Task: estimate the ML-DFT-r2SCAN result for RaAl2O4 (space group P6_322, no. 182).
Answer: mean lattice thermal conductivity with one isotope of each element at 300 K by the Boltzmann equation in r2SCAN 2.1 W/(m K)

Task: estimate the ML-DFT-r2SCAN result for V2Mo2O11 (space group Cm, no. 8) (at 300 K).
Answer: isotopically pure lattice thermal conductivity 3 W/(m K)

Q: What does ML-DFT-r2SCAN give for RuGeTe (space group P2_1/c, no. 14) (at 300 K)?
A: The isotopically pure lattice thermal conductivity is 17 W/(m K).

Q: What does ML-r2SCAN+rVV10 give for K2O (space group Fm-3m, no. 225) (at 300 K)?
A: The isotopically pure lattice thermal conductivity is 5 W/(m K).

Q: What does ML-DFT-r2SCAN give for Si5O2N2 (space group P2_1, no. 4) (temperature: 300)?
A: The mean lattice thermal conductivity with one isotope of each element at 300 K by the Boltzmann equation in r2SCAN is 36 W/(m K).

Q: What does ML-DFT-r2SCAN give for Cs2BiHSeS2 (space group P-6m2, no. 187) (at 300 K)?
A: The isotopically pure lattice thermal conductivity is 0.6 W/(m K).

Task: estimate the ML-DFT-r2SCAN result for K3P6N11 (space group P4_132, no. 213).
Answer: mean lattice thermal conductivity with one isotope of each element at 300 K by the Boltzmann equation in r2SCAN 2.5 W/(m K)

Q: What does ML-DFT-r2SCAN give for Sn6GeO8 (space group P6_3mc, no. 186) (at 300 K)?
A: The isotopically pure lattice thermal conductivity is 2.3 W/(m K).

Q: What does ML-r2SCAN+rVV10 give for YLaSe3 (space group P2_1/m, no. 11) (at 300 K)?
A: The isotopically pure lattice thermal conductivity is 2.3 W/(m K).

Task: estimate the ML-r2SCAN+U result for C5H5AgO4 (space group P2_1, no. 4) (at 300 K).
Answer: isotopically pure lattice thermal conductivity 0.9 W/(m K)

Q: What does ML-r2SCAN+rVV10 give for CoPSe2S2 (space group C2/m) (at 300 K)?
A: The isotopically pure lattice thermal conductivity is 10 W/(m K).

Task: estimate the ML-r2SCAN+U result for Co5Mn3O16 (space group Cm) (at 300 K).
Answer: isotopically pure lattice thermal conductivity 34 W/(m K)